Machine-learning estimates, not calculations

formula, theory, remark, result
BaTe(100)/GaGeTe(0001) interface, surrogate r2SCAN+rVV10, -, separation work 0.27 J/m²
GdSb(100)/SrY2O4(001) interface, surrogate r2SCAN+rVV10, this method failed a lab check: work of separation, separation work 1.14 J/m²
Ru2Si(001)/AlInN2(010) [wurtzite (10-10)] interface, surrogate r2SCAN+rVV10, this method failed a lab check: work of separation, separation work 2.52 J/m²
TmTl(111)/Th3P4(110) interface, surrogate r2SCAN+rVV10, this method failed a lab check: work of separation, separation work 2.01 J/m²
HoHg(111)/Ag(111) interface, surrogate r2SCAN+rVV10, -, separation work 2.04 J/m²
F-43m InP(110) on Pnma ScAlO3(001), surrogate r2SCAN+rVV10, -, separation work 0.77 J/m²
RuAl(110)/Ta-terminated Ta2N(0001), surrogate r2SCAN+rVV10, "this method has passed no lab check, and failed one on pairs that react", ideal work of separation (W_sep) 5.44 J/m²
CuScO2(10-10)/Ca3GeO(110) interface, surrogate r2SCAN+rVV10, -, separation work 1.36 J/m²
P2/c ScTaO4(110) on I4/mmm Ba2HfS4(001), surrogate r2SCAN+rVV10, -, separation work 0.89 J/m²
GaSb(110)/Sr3BiN(110) interface, surrogate r2SCAN+rVV10, -, separation work 0.68 J/m²
CuPd(110)/LaInO3(100), surrogate r2SCAN+rVV10, this method failed a lab check: a work of adhesion's change between two substrates, ideal work of separation (W_sep) 1.49 J/m²
TaO2(101)/ThTe(111) interface, surrogate r2SCAN+rVV10, -, separation work 2.42 J/m²
Y4C5(010)/Sc2C(10-10) interface, surrogate r2SCAN+rVV10, -, separation work 2.47 J/m²
P4/mbm V3B2(100) on P4/nmm PrOBr(001), surrogate r2SCAN+rVV10, this method failed a lab check: work of separation, separation work 0.89 J/m²
RuB2(110)/Ca(111) interface, surrogate r2SCAN+rVV10, -, separation work 2.7 J/m²
Na(100)/LaH2(111) interface, surrogate r2SCAN+rVV10, -, separation work 0.51 J/m²